Estimates for ideal, clean interfaces

Task: estimate the ML-predicted r²SCAN+rVV10 result for a Bi(0001) coating on CeO2(110) (fluorite structure) (remark: this method failed a lab check: a work of adhesion's change between two substrates).
Answer: work of separation 0.47 J/m²

Task: estimate the ML-predicted r²SCAN+rVV10 result for YNi2(111) on a CaCO3(0001) substrate (remark: this method failed a lab check: work of separation).
Answer: work of separation 1.18 J/m²

Task: estimate the ML-predicted r²SCAN+rVV10 result for NbSi2(0001) on a DyH2(111) substrate.
Answer: work of separation 2.37 J/m²

Task: estimate the ML-predicted r²SCAN+rVV10 result for Na2S(110) on a Mg2Sn(110) substrate.
Answer: work of separation 1.1 J/m²